Task: estimate the ML-DFT (r2SCAN) result for amorphous In2O3-WO3-SnO2-Ga2O3 (molar ratio 56.5:25.8:12.9:4.8) (remark: a learned potential made the glass).
Answer: zero-frequency dielectric constant 16.4

Task: estimate the ML-r2SCAN+rVV10 result for Cr(110) on a Ti2N(101) substrate (remark: this method failed a lab check).
Answer: work of separation 3.25 J m⁻²

Q: What does ML-DFT (r2SCAN) give for Zr3Au on AlGaSb2(001)?
A: The interfacial energy σ is -0.01 J m⁻².

Q: What does ML-r2SCAN with HSE06 band edges give for As-site C in monoclinic CaZn(AsO4)F [C2/c] (remark: further charges may be stable)?
A: The ε(0/-1) − E_v is 1.86 eV.

Q: What does ML-DFT (r2SCAN) give for the orthorhombic NiV3(001) surface [Pnma]?
A: The work function φ is 4.29 eV.

Task: estimate the ML-DFT (r2SCAN) result for Ac2ScN3 [C2/c].
Answer: static relative permittivity 36.7

Task: estimate the ML-r2SCAN+rVV10 result for amorphous SiO2-HfO2 (molar ratio 54:46) (remark: a learned potential made the glass).
Answer: E 86 GPa

Task: estimate the ML-r2SCAN+rVV10 with HSE06 band edges result for rock-salt TbAs(100)/tetragonal InGaSb2(100) [zincblende (110)] (remark: this method failed a lab check; 4f levels left out).
Answer: Schottky barrier height for electrons 0.10 eV